Properties predicted by machine learning for real and hypothetical materials

Crystal & Symmetry & Method & Debye temperature from the mean phonon frequency [K] \\
\hline
Ba3Pt4Zn4 & Immm & ML-DFT (r2SCAN) & 188 \\
BLaO3 & R-3, #148 & ML-DFT (r2SCAN) & 910 \\
barium calcium uranium oxide (Ba15Ca7U9O48) & C2, #5 & ML-DFT (r2SCAN) & 512 \\
AsSc3Te3 & P2_1/m, #11 & ML-r2SCAN+rVV10 & 283 \\
Cu2Cd2O5 & Fdd2 & ML-DFT (r2SCAN) & 616 \\
RePt2 intermetallic & Cmcm, #63 & ML-DFT (r2SCAN) & 245 \\
KLaPdO3 & C2/m & ML-DFT (r2SCAN) & 492 \\
HfO11Pd3Si3 & C2/m, #12 & ML-r2SCAN+rVV10 & 870 \\
Cs2HSb & Cmcm, #63 & ML-r2SCAN+rVV10 & 416 \\
AsMnSe & P2_1/c, #14 & ML-r2SCAN+rVV10 & 296 \\
Cs3CdCl5 & I4/mcm & ML-r2SCAN+rVV10 & 195 \\
AsCuSbSn & Cc, #9 & ML-r2SCAN+rVV10 & 264 \\
ruthenium sulfide (RuS2) & I4/mcm, #140 & ML-DFT (r2SCAN) & 551 \\
AsLaMgO & R-3m, #166 & ML-DFT (r2SCAN) & 416 \\
As2CaIr3O12 & C2, #5 & ML-r2SCAN+U & 769 \\
AlBO3 & P2_1/c, #14 & ML-DFT (r2SCAN) & 1185 \\
ordered Sr0.5Ba0.5ZrO3 & Pmc2_1, #26 & ML-DFT (r2SCAN) & 552 \\
gallium iron boride (GaFe6B6) & P6/mmm, #191 & ML-DFT (r2SCAN) & 750 \\
LiZrNbAgF11 & P21/c & ML-DFT (r2SCAN) & 528 \\
B2CoO6Sn & R-3, #148 & ML-r2SCAN+U & 1041 \\
DyF21H35Pd8Sb & P4/mbm, #127 & ML-DFT (r2SCAN) & 1522 \\
SrIn7Co14C & R-3m & ML-DFT (r2SCAN) & 342 \\
Gd2OSe2 & P2_1/c, #14 & ML-DFT (r2SCAN) & 340 \\
palladium fluoride (PdF2) & C2/c, #15 & ML-r2SCAN+rVV10 & 511 \\